# Surrogate-model predictions for materials that may not exist (not calculations)

ML-DFT (r2SCAN) predicts that NiSi on H-terminated diamond(001) has a γ_int of 2.01 J/m^2.

ML-DFT (r2SCAN) predicts that the WRh₃/Si(110) interface, with segregated Sb has a γ_int of -0.40 J/m^2.

ML-DFT (r2SCAN) predicts that Ti3Au on N-terminated diamond(001) has a γ_int of 1.39 J/m^2.

ML-DFT (r2SCAN) predicts that the PtSn₂/4H-SiC(0001) interface has a γ_int of 1.49 J/m^2.

ML-DFT (r2SCAN) gives the CoAl/BeTe(001) interface a γ_int of 1.40 J/m^2.

ML-DFT (r2SCAN) gives the Mg₂Er/GaN(0001) interface a γ_int of -1.16 J/m^2.

ML-DFT (r2SCAN) gives NbPt2 on H-terminated diamond(111) a γ_int of 1.20 J/m^2.

ML-DFT (r2SCAN) predicts that the Ti₃Ir/Ge(100) interface has a γ_int of 0.20 J/m^2.

ML-DFT (r2SCAN) predicts that the HfGe/InGaP₂(110) interface has a γ_int of 0.44 J/m^2.

ML-DFT (r2SCAN) gives Zr3Si2 on AlGaN2(000-1) a γ_int of 0.09 J/m^2.

ML-DFT (r2SCAN) predicts that the V₃Pt/O-terminated diamond(111) interface has a γ_int of -4.45 J/m^2.

ML-DFT (r2SCAN) predicts that the IrO₂/F-terminated diamond(100) interface has a γ_int of -3.47 J/m^2.

ML-DFT (r2SCAN) predicts that the Ta₂AlC/AlGaAs₂(110) interface has a γ_int of 0.86 J/m^2.

ML-DFT (r2SCAN) gives the Au₂Ga/Si(100) interface a γ_int of 0.47 J/m^2.

ML-DFT (r2SCAN) predicts that the Ir/H-terminated diamond(111) interface has a γ_int of 1.87 J/m^2.

ML-DFT (r2SCAN) gives the CuAl₂/InGaAs₂(001) interface a γ_int of 0.73 J/m^2.

ML-DFT (r2SCAN) predicts that the TaPd₂/InGaP₂(001) interface has a γ_int of 0.39 J/m^2.

ML-DFT (r2SCAN) gives WNi4 on β-Ga2O3(100) a γ_int of 2.31 J/m^2.

ML-DFT (r2SCAN) gives PdGe on N-terminated diamond(001) a γ_int of 3.90 J/m^2.

ML-DFT (r2SCAN) predicts that the YRh/Si(100) interface, with segregated Cl has a γ_int of -0.53 J/m^2.

ML-DFT (r2SCAN) predicts that the LaIr₂/InGaAs₂(110) interface has a γ_int of 0.14 J/m^2.

ML-DFT (r2SCAN) gives NiSi2 on 6H-SiC(0001) a γ_int of 1.57 J/m^2.

ML-DFT (r2SCAN) gives Sc5Sn3 on 4H-SiC(000-1) a γ_int of 1.36 J/m^2.

ML-DFT (r2SCAN) gives the Ni₂B/Si(110) interface a γ_int of 0.29 J/m^2.

ML-DFT (r2SCAN) predicts that the Ta₂Si/GaN(0001) interface has a γ_int of 1.51 J/m^2.

ML-DFT (r2SCAN) predicts that the ScAs/β-Ga₂O₃(2̄01) interface has a γ_int of -2.32 J/m^2.

ML-DFT (r2SCAN) predicts that the Ti₅Te₄/InAlAs₂(110) interface has a γ_int of 0.34 J/m^2.

ML-DFT (r2SCAN) gives the IrO₂/Si(100) interface, with segregated Ca a γ_int of -4.38 J/m^2.

ML-DFT (r2SCAN) gives the RhSi/β-Ga₂O₃(100) interface a γ_int of 1.16 J/m^2.

ML-DFT (r2SCAN) gives the TiSe/c-BN(001) interface a γ_int of 3.08 J/m^2.

ML-DFT (r2SCAN) predicts that the Mo₃Si/CdTe(001) interface has a γ_int of 1.64 J/m^2.

ML-DFT (r2SCAN) predicts that the Hf₂Pd/SiGe(110) interface has a γ_int of 0.29 J/m^2.